Machine-learning estimates, not calculations

Formula	Method	Remark	Interfacial work of separation [J m⁻²]
cubic thorium mononitride (100) on top of tetragonal yttrium tetraboride (001)	ML-predicted r2SCAN+rVV10	-	4.62
I41/amd Sn(110) on Pnnm InS(100)	ML-predicted r2SCAN+rVV10	this method failed a lab check: work of separation	0.5
tetragonal Ti5Te4(110) on top of hexagonal vanadium diboride (10-12)	ML-predicted r2SCAN+rVV10	-	1.9
cubic niobium(110) on top of cubic LaMg2(110)	ML-predicted r2SCAN+rVV10	-	2.4
palladium(111)/TiAl-terminated antiperovskite-structured Ti3AlC(001)	ML-predicted r2SCAN+rVV10	this method has passed no lab check, and failed one on pairs that react	4.46
cubic ThRh3(100) on top of cubic titanium nitride (100)	ML-predicted r2SCAN+rVV10	-	3.81
hexagonal molybdenum phosphide (0001) on top of cubic sodium selenide (110)	ML-predicted r2SCAN+rVV10	this method failed a lab check: work of separation	1.31
tetragonal molybdenum dioxide (001) on top of rhombohedral barium hexafluorostannate (01-12)	ML-predicted r2SCAN+rVV10	this method failed a lab check: work of separation	0.85
I4/mcm Ta5Si3(101) on P21/c MoO2(010)	ML-predicted r2SCAN+rVV10	-	2.66
silicon carbide (110) [F-43m] on top of cubic rubidium chloride (110)	ML-predicted r2SCAN+rVV10	-	0.5
cubic Nb3Pt(111) on top of cubic LuMg(100)	ML-predicted r2SCAN+rVV10	-	3.75
orthorhombic titanium monoboride (101) on top of hexagonal titanium diboride (0001)	ML-predicted r2SCAN+rVV10	-	6.58
rhombohedral Ti5Al2C3(0001) on top of monoclinic tantalum pentoxide (100)	ML-predicted r2SCAN+rVV10	this method failed a lab check: work of separation	3.23
tetragonal lanthanum oxyfluoride (101) on top of orthorhombic SrSi6N8(010)	ML-predicted r2SCAN+rVV10	-	1.86
tetragonal iron platinum (101) on top of rhombohedral potassium lanthanum sulfide (10-14)	ML-predicted r2SCAN+rVV10	this method failed a lab check: work of separation	1.09
hexagonal samarium(0001) on top of cubic LaMg2(111)	ML-predicted r2SCAN+rVV10	-	1.84